Task: estimate the ML-r2SCAN result for Sn3PdPt3Rh [I4/mmm, No. 139].
Answer: formation energy -0.42 eV/atom